Estimated by a model fitted to DFT

Formula & Functional & Remark & Work of separation [J/m²] \\
\hline
Pm-3n Nb3Sn(111) on Pnma SrV2O6(100) & ML-estimated r2SCAN+rVV10 & this method failed a lab check: work of separation & 1.8 \\
WC(11$\bar{2}$0) [P$\bar{6}$m2] on a MgCu$_{2}$(111) [Fd$\bar{3}$m] substrate & ML-estimated r2SCAN+rVV10 & - & 3.49 \\